Machine-learning estimates, not calculations

estimated r2SCAN+rVV10 run on orthorhombic PtSi(100)/rhombohedral NaErS2(10-11) (remark: this method failed a lab check: work of separation) finished: work of separation = 1.1 J/m²
estimated r2SCAN+rVV10 run on β-W(100)/orthorhombic Ir2Si(010) finished: work of separation = 5.8 J/m²
estimated r2SCAN+rVV10 run on I4/mcm TiSb2(110) on Pna21 BeSiN2(010) (remark: this method failed a lab check: work of separation) finished: work of separation = 1.4 J/m²
estimated r2SCAN+rVV10 run on cubic AcH2(111)/rock-salt MgO(100) (remark: this method failed a lab check: work of separation) finished: work of separation = 0.4 J/m²
estimated r2SCAN+rVV10 run on tetragonal MoO2(001)/hexagonal Tc(0001) finished: work of separation = 2.5 J/m²
estimated r2SCAN+rVV10 run on Ca-ended CaZrO3(010)/Ag(111) interface (remark: this method failed a lab check: a work of adhesion's change between two substrates) finished: work of separation = 0.8 J/m²
estimated r2SCAN+rVV10 run on Pm-3m LuMg(100) on Fm-3m NaBr(100) (remark: this method failed a lab check: work of separation) finished: work of separation = 0.4 J/m²
estimated r2SCAN+rVV10 run on Fm-3m ZrN(100) on I4/mmm NbGa3(101) finished: work of separation = 2 J/m²
estimated r2SCAN+rVV10 run on fcc Au(111)/rhombohedral AlF3(10-14) (remark: this method failed a lab check: work of separation) finished: work of separation = 0.3 J/m²
estimated r2SCAN+rVV10 run on cubic ScPt3(111)/anti-Ruddlesden–Popper Ca4Bi2O(001) (remark: this method failed a lab check: work of separation) finished: work of separation = 1.7 J/m²
estimated r2SCAN+rVV10 run on P63/mmc Pt2B(0001) on Pm-3m Ni3Si(111) finished: work of separation = 3.7 J/m²
estimated r2SCAN+rVV10 run on cubic ZrO2(110)/orthorhombic LaYO3(001) finished: work of separation = 2.4 J/m²